Approximate values: calculated results with some random noise added.

For the CdMgS (6.25% Cd)–Hg₀.₁₈₇₅Zn₀.₈₁₂₅S₀.₅Se₀.₅ heterointerface, coherently strained to (001)-oriented ZnSe, we find the approximate HSE06+SOC conduction band discontinuity ΔEc (positive if higher in Hg₀.₁₈₇₅Zn₀.₈₁₂₅S₀.₅Se₀.₅) to be about -1.0 eV.
For In0.3125Al0.5Ga0.1875As/AlAs0.6875Sb0.3125 on GaP0.4375Sb0.5625(001), the conduction band discontinuity ΔEc (positive if higher in AlAs₀.₆₈₇₅Sb₀.₃₁₂₅) at the approximate HSE06+SOC level of theory is about 0.2 eV.
Approximate HSE06+SOC puts the conduction band discontinuity ΔEc (positive if higher in Hg₀.₃₇₅Zn₀.₆₂₅S) for In0.1875Ga0.8125P0.8125Sb0.1875/Hg0.375Zn0.625S on Ge(110) (remark: this method failed a lab check: barrier for electrons) at -0.7 eV.
In approximate dielectric-dependent hybrid+SOC, the conduction band discontinuity ΔEc (positive if higher in SrZrO₃) associated with SrSnO3/SrZrO3 on LaScO3(001) (remark: this method failed a lab check: barrier for electrons) is 1.7 eV.
If you need the conduction band discontinuity ΔEc (positive if higher in In₀.₃₁₂₅Al₀.₆₈₇₅As₀.₁₈₇₅P₀.₈₁₂₅) for In0.4375Al0.0625Ga0.5P/In0.3125Al0.6875As0.1875P0.8125 on GaAs(110), approximate HSE06+SOC gives about -0.28 eV.
Density functional theory with approximate HSE06+SOC puts the conduction band discontinuity ΔEc (positive if higher in Si₀.₂₁₈₇₅Ge₀.₇₈₁₂₅) for the SiGe (31.25% Ge)–SiGe (78.125% Ge) heterointerface, coherently strained to (001)-oriented Si₀.₄₃₇₅Ge₀.₅₆₂₅ at about 0.49 eV.
The approximate dielectric-dependent hybrid+SOC value of the conduction band discontinuity ΔEc (positive if higher in Ba₀.₅Sr₀.₅Hf₀.₂₅Ti₀.₇₅O₃) for the LaAl₀.₇₅Sc₀.₂₅O₃–Ba₀.₅Sr₀.₅Hf₀.₂₅Ti₀.₇₅O₃ heterointerface, coherently strained to (001)-oriented K₀.₅Na₀.₅NbO₃ (remark: this method failed a lab check: barrier for electrons) is about -2.2 eV.
